# A fitted model's guesses (not first-principles results)

AsTeSe glass (atomic ratio As:Te:Se = 56:40:4) was studied in an ML model of a learned potential, where its density equals 5.2 g cm⁻³. In2NpCl3F3 [Amm2] was studied in ML-r2SCAN meta-GGA, where its isotopically pure average lattice thermal conductivity at 300 K (r2SCAN, BTE) equals 0.7 W/m-K. A (10-10) slab of Ni2P9S6 [P-62m] was studied in an ML model of the study of adsorption in HSE06+D4 (starting from r2SCAN's structures), where its adsorption energy ΔE_C calculated with HSE06+D4 equals 4.0 eV. Ir and Si on each other's sites in Sr2Ir2Si [C2/c] (charge: 0) was studied in ML-r2SCAN meta-GGA, where its defect formation energy E_form of a closely spaced antisite pair equals 2.5 eV.